{"compound": "La0.5Bi0.5Al0.75Sc0.25O3/NaTaO3 on K0.5Ag0.5TaO3(001)", "method": "an ML model of a dielectric-dependent hybrid+SOC", "remark": "this method failed a lab check", "electron barrier from the first layer into the second [eV]": -0.4}
{"compound": "NaLaSi4", "space_group": "No. 119", "method": "ML-r2SCAN", "estimated band gap [eV]": 0.0}
{"compound": "K2Fe(SbO4)2", "space_group": "No. 147", "method": "ML-r²SCAN+U", "formation energy [eV per atom]": -1.6}
{"compound": "cubic indium phosphide (110)/cubic barium stannate (110) junction, lattice match 2", "method": "ML-r²SCAN+rVV10 with HSE06 band edges", "valence offset (film less substrate) [eV]": 2.6}
{"compound": "LaSrCu2", "space_group": "No. 194", "system": "(10-13) surface plane", "method": "ML-r2SCAN", "adsorption energy of CH3 by r2SCAN [eV]": 0.1}
{"compound": "TaOsSb3", "space_group": "No. 116", "system": "(112) surface plane", "method": "ML-r2SCAN", "work function [eV]": 4.6}
{"compound": "Be4SiSe6", "space_group": "No. 9", "method": "ML-r²SCAN+rVV10", "hole mass [m_e]": 0.7}
{"compound": "RbBiS2", "space_group": "No. 33", "system": "(120) surface plane", "method": "ML-r2SCAN", "ionization energy [eV]": 4.5}
{"compound": "NiSeO3", "space_group": "No. 41", "method": "ML-HSE06", "electronic permittivity": 3.8}
{"compound": "amorphous Si57Y38Sr5 oxide", "method": "ML-r2SCAN", "remark": "a learned potential made the glass", "formation energy [eV/atom]": -3.3}
{"compound": "Pt(111) on YAlO3(100) (orthorhombic perovskite structure)", "method": "ML-r²SCAN+rVV10 with HSE06 band edges", "electron barrier [eV]": 4.1}
{"compound": "Mg2NbN3", "space_group": "No. 15", "system": "niobium vacancy defect (VNb), at the chemical potential limit most favorable to the defect", "method": "ML-r²SCAN with HSE06 band edges", "remark": "further charges may be stable", "formation energy with Fermi level in mid gap [eV]": 6.3}
{"compound": "RbSbBr6", "space_group": "C2/m", "method": "ML-r²SCAN+rVV10", "hole mass [m_e]": 1.9}
{"compound": "cubic indium antimonide (110)/cubic barium stannate (110) junction, lattice match 2", "method": "ML-r²SCAN+rVV10 with HSE06 band edges", "valence offset (film less substrate) [eV]": 2.9}
{"compound": "Ce4InTc4Ru3", "space_group": "No. 5", "method": "ML-r2SCAN", "formation energy [eV per atom]": -0.2}
{"compound": "TmMoO4F", "space_group": "No. 14", "system": "molybdenum on the thulium site (MoTm)", "method": "ML-r²SCAN with HSE06 band edges", "remark": "further charges may be stable; 4f levels left out", "transition level above valence band (0/-1) [eV]": 4.8}